Estimated by a model fitted to DFT

Crystal  Functional  Remark  W_sep [J/m^2]
rhombohedral LaAlO3(01-12) covered by fcc Co(110)  ML-estimated r2SCAN+rVV10  this method failed a lab check: work of separation  1.41
tetragonal BaTiO3(210) covered by ScF3(110)  ML-estimated r2SCAN+rVV10  -  1.32
SrZn2P2(0001) covered by Pr2O2S(0001)  ML-estimated r2SCAN+rVV10  -  1.53
fcc Co(100) covered by TiGe2(010)  ML-estimated r2SCAN+rVV10  -  3.6
B-terminated MgB2(10−14) (aluminium diboride structure)/Zr(0001) interface  ML-estimated r2SCAN+rVV10  this method has passed no lab check, and failed one on pairs that react  3.55
TiAl3(101) covered by α-W(110)  ML-estimated r2SCAN+rVV10  -  4.22
ErAs(100) covered by NbSe2(0001)  ML-estimated r2SCAN+rVV10  -  0.81
WO2(100) (tugarinovite structure)/Rh(001) interface  ML-estimated r2SCAN+rVV10  this method has passed no lab check, and failed one on pairs that react  2.41
MgCl2(0001) covered by CuSe2(010)  ML-estimated r2SCAN+rVV10  this method failed a lab check: work of separation  0.18
Im-3m Ta(110) on R-3m Bi4Se3(0001)  ML-estimated r2SCAN+rVV10  -  3.08
LiGaO2(010) (β-NaFeO2 structure)/Ca(111) interface  ML-estimated r2SCAN+rVV10  this method failed a lab check: a work of adhesion's change between two substrates  2.51
Lu(0001) covered by YAg(110)  ML-estimated r2SCAN+rVV10  -  2.31
Pm-3m Cu3Au(100) on I-43d Y2C3(100)  ML-estimated r2SCAN+rVV10  -  2.16
P4/mbm Hf3Si2(110) on C2/m HgCdO2(100)  ML-estimated r2SCAN+rVV10  this method failed a lab check: work of separation  4.55
Co2MnSn(100) covered by MgAg(110)  ML-estimated r2SCAN+rVV10  -  2.78
TlBiTe2(0001) covered by IrO2(100)  ML-estimated r2SCAN+rVV10  this method failed a lab check: work of separation  1.17
Ca2Nb2O7(110) covered by Mo3Te4(10-11)  ML-estimated r2SCAN+rVV10  this method failed a lab check: work of separation  0.39
P63/mmc Zr2InN(0001) on I41/amd Sn(100)  ML-estimated r2SCAN+rVV10  -  3.43
ThSe(100) covered by CuAl2(211)  ML-estimated r2SCAN+rVV10  -  1.69
NiSb(10-10) covered by Ag(100)  ML-estimated r2SCAN+rVV10  -  1.4
PrMg2(111) covered by NbSe2(0001)  ML-estimated r2SCAN+rVV10  -  2.2
P4/mmm Ba2Nb5O9(001) on Pm-3m CuAu3(111)  ML-estimated r2SCAN+rVV10  -  1.63
Fm-3m CoSi2(111) on Pc Ag2ZnSiS4(010)  ML-estimated r2SCAN+rVV10  this method failed a lab check: work of separation  1.13
Nb4O5(100) covered by Mo5Si3(100)  ML-estimated r2SCAN+rVV10  -  3.96